Ga0.59Y0.31Sc0.1O1.39N0.073 glass | an ML model of a learned potential | density: 4.57 g/cm³
LuCu2In (Fm-3m) | ML-r2SCAN | shear modulus: 47.7 GPa
amorphous SiO2/HfO2 gate stack with 75% Ra–25% Sc oxide dipole layer | ML-r2SCAN (remark: a learned potential made the glass; this method failed a lab check; the HfO2 is largely crystalline) | threshold shift: -0.915 V
BaIr6Sb2Sc6SrTi2 (No. 99) | ML-r2SCAN | phonon-limited resistivity at 300 K: 33.0 μΩ cm
film of InSe(0001) [R3m] on Sb2Te3(0001) [R-3m] | ML-r2SCAN+rVV10 with HSE06 band edges | valence offset (film less substrate): -0.80 eV
AsBi2Ca5 (No. 62) | ML-HSE06 | electronic permittivity: 10.3
niobium disilicide(110) (No. 139) | ML-r2SCAN | adsorption energy of H by r2SCAN: -0.27 eV
Ba3FrP2S13Sn3Ti (No. 2) | ML-r2SCAN+rVV10 | mean electron mass: 5.6 m_e